Machine-learning estimates, not calculations

At the estimated r2SCAN+rVV10 level, R-3m KPrO<sub>2</sub>(10-14) on an Immm CsS(010) substrate shows an ideal work of separation of 0.29 J/m^2.

At the estimated r2SCAN+rVV10 level, C2/c Cu<sub>6</sub>Sn<sub>5</sub>(100) on a Pbcn V<sub>2</sub>C(110) substrate shows an ideal work of separation of 3.98 J/m^2.

At the estimated r2SCAN+rVV10 level, Pm-3m YPt3(100) on I4/mmm Ca4As2O(001) (remark: this method failed a lab check: work of separation) shows an ideal work of separation of 1.99 J/m^2.

At the estimated r2SCAN+rVV10 level, P-3m1 Ta<sub>2</sub>C(0001) on a Fm-3m ScSb(100) substrate shows an ideal work of separation of 2.77 J/m^2.

At the estimated r2SCAN+rVV10 level, I4/mcm Ta5Ge3(110) on Pm-3m TbZn(100) shows an ideal work of separation of 3.55 J/m^2.

At the estimated r2SCAN+rVV10 level, C2/m CoGe(110) on a P6/mmm ThNi<sub>2</sub>(0001) substrate shows an ideal work of separation of 3.89 J/m^2.

At the estimated r2SCAN+rVV10 level, Fd-3m YRh<sub>2</sub>(100) on a P6<sub>3</sub>mc ZnO(10-10) substrate (remark: this method failed a lab check: work of separation) shows an ideal work of separation of 2.7 J/m^2.

At the estimated r2SCAN+rVV10 level, Fm-3m HfB<sub>12</sub>(110) on a Pm-3m TmAu(110) substrate shows an ideal work of separation of 3.64 J/m^2.

At the estimated r2SCAN+rVV10 level, Im-3m Nb(110) on Cmcm ScGe2(010) shows an ideal work of separation of 4.37 J/m^2.

According to estimated r2SCAN+rVV10, P-3m1 SiTe<sub>2</sub>(10-10) on an I4/m Ti<sub>4</sub>O<sub>5</sub>(101) substrate has an ideal work of separation of 2.28 J/m^2.

At the estimated r2SCAN+rVV10 level, Pm-3m LaPd<sub>3</sub>(110) on a Fm-3m Ni(111) substrate shows an ideal work of separation of 3.3 J/m^2.

According to estimated r2SCAN+rVV10, Pm-3m AuZn(110) on F-43m Li2AgSb(110) (remark: this method failed a lab check: work of separation) has an ideal work of separation of 1.69 J/m^2.

At the estimated r2SCAN+rVV10 level, Pm-3n V<sub>3</sub>Si(100) on a P6<sub>3</sub>/mmc Co(10-11) substrate shows an ideal work of separation of 4.54 J/m^2.

At the estimated r2SCAN+rVV10 level, Pb(001) on TaN-ended TaN(0001) (ε-TaN structure) (remark: this method has passed no lab check, and failed one on pairs that react) shows an ideal work of separation of 1.05 J/m^2.

At the estimated r2SCAN+rVV10 level, Fm-3m Ag(110) on a F-43m LiAlGe(110) substrate (remark: this method failed a lab check: work of separation) shows an ideal work of separation of 1.61 J/m^2.

At the estimated r2SCAN+rVV10 level, P6/mmm LaGa<sub>2</sub>(10-12) on a P4<sub>2</sub>/ncm AuI(001) substrate (remark: this method failed a lab check: work of separation) shows an ideal work of separation of 1.37 J/m^2.

At the estimated r2SCAN+rVV10 level, I4/m Nb5Se4(100) on Cmce BaB2Se6(001) (remark: this method failed a lab check: work of separation) shows an ideal work of separation of 0.19 J/m^2.

At the estimated r2SCAN+rVV10 level, P-6m2 LiPd(0001) on a P4/mmm MnPt(110) substrate shows an ideal work of separation of 3.37 J/m^2.

At the estimated r2SCAN+rVV10 level, P-42<sub>1</sub>m AgYTe<sub>2</sub>(001) on a R-3c AlF<sub>3</sub>(01-12) substrate shows an ideal work of separation of 0.92 J/m^2.

According to estimated r2SCAN+rVV10, I4/mmm Mn<sub>2</sub>Au(001) on a Fm-3m CaO(100) substrate (remark: this method failed a lab check: work of separation) has an ideal work of separation of 2.02 J/m^2.

According to estimated r2SCAN+rVV10, P-31c Ti<sub>6</sub>O(0001) on a C2/c Ta<sub>6</sub>S(001) substrate has an ideal work of separation of 4.4 J/m^2.

According to estimated r2SCAN+rVV10, P4/mmm CoPt(001) on a P6/mmm ZrB<sub>2</sub>(10-11) substrate has an ideal work of separation of 4.2 J/m^2.

According to estimated r2SCAN+rVV10, Pm-3m BaMoO<sub>3</sub>(111) on a P-62m Pd<sub>2</sub>Si(11-21) substrate has an ideal work of separation of 3.01 J/m^2.

According to estimated r2SCAN+rVV10, Pm-3m NbRh<sub>3</sub>(100) on a P-3m1 SiTe<sub>2</sub>(0001) substrate has an ideal work of separation of 2.81 J/m^2.